ML estimates

crystal  symmetry  method  remark  result
Au$_2$SnTeS$_2$  Cm  ML-DFT-HSE06  -  electronic permittivity 7.85
La$_2$Y$_3$Mg$_2$  Cmmm  ML-DFT-r2SCAN  -  plasma frequency 2.42 eV
Ca (111) on MgO (001)  -  ML-r²SCAN+rVV10  this method failed a lab check  work of separation 0.47 J/m²
AlSb/In$_{0.9375}$Al$_{0.0625}$As$_{0.75}$Sb$_{0.25}$ heterostructure, coherently strained to (110)-oriented GaSb  -  ML-HSE06+SOC  this method failed a lab check  hole barrier from the first layer into the second -0.01 eV